Machine-learning estimates, not calculations

Crystal	System	Theory	Binding energy (positive if they attract) (Fermi level at the conduction band's bottom) [eV]
monoclinic HfO2	vacancy of O next to interstitial Fe	estimated HSE06	1.24